Values estimated by a neural network for known or invented materials (not first-principles results):

compound	symmetry	functional	formation energy [eV/atom]
Fr3Sr2F7	I4/mmm	ML-r2SCAN meta-GGA	-3.49
Ti3Al4Zn2	Cccm	ML-r2SCAN meta-GGA	-0.36